Estimates, from a fitted model

# ML-estimated highest phonon frequency [cm-1]; ML-estimated volume modulus [gigapascals]
LiCr2S5 | 430, 62
Hf5TaN6 [C2/m] | 580, 282
I2O2F3 | 800, 18.1
MgScBO4 | 1300, 152
Na4InCl7 | 300, 19.8
sodium orthovanadate | 860, 47.4
Mg4Sn4Se11S | 320, 42.4
SmCuGe | 230, 87
DyGaWO6 | 860, 168
cesium hexafluorostannate [Fm-3m] | 560, 17.5
barium thioaluminate | 520, 37.6